Estimates from a network trained on simulations for materials that may not exist:

formula, space group, system, theory, remark, result
Th3MnNi10Rh6, "P4/mmm, tetragonal", -, ML-r²SCAN, -, plasma frequency 3.3 eV
K3YBi2O6, "Pm, monoclinic", (0 1 0) face, ML-r²SCAN, -, surface energy 0.4 J/m2
Rb2Pb4O7, "P-1, triclinic", H interstitial, "an ML model of the study of a defect (r2SCAN, against HSE06's band edges)", further charges may be stable, "defect formation energy E_f (E_F at midgap, most favorable chemical potentials) 0.4 eV"
BiFe3O6, C2/c, "neutral Bi vacancy, Bi-rich", ML-r²SCAN, -, ΔE_f 5.5 eV
PtV2O4, "Fd-3m, cubic", (3 3 1) face, ML-r2SCAN+rVV10, -, ionization energy 4.6 eV
Na4SO5, "P-1, triclinic", -, ML-r²SCAN, -, effective mass of electrons 0.5 mₑ
GaAs1−xSbx (x = 0.4375)/GaSb interface (substrate: GaAs0.258Sb0.742(001)), -, -, ML-HSE06 with spin–orbit coupling, this method failed a lab check, valence band step from the second layer to the first layer -0.3 eV
Mg6GaF12, "P-1, triclinic", -, ML-r²SCAN, without LO-TO splitting, highest-frequency Γ mode without LO–TO splitting 521 cm⁻¹
iron disilicide, "I4/mmm, tetragonal", (2 1 1) face, ML-PBEsol, -, electron work function 4.8 eV
a-SiO2 covered by crystalline IrW, -, -, ML-r²SCAN, a learned potential made the glass, rigid work of separation 1.4 J/m2
a-Al0.7In0.3O1.5/Ge insulator-semiconductor interface, -, -, ML-r2SCAN with hybrid band edges, a learned potential made the glass; this method failed a lab check, conduction band step from the semiconductor to the insulator 1.0 eV
CsRbVTe3, "C2/m, monoclinic", -, ML-r2SCAN+rVV10, -, effective mass of electrons 3 mₑ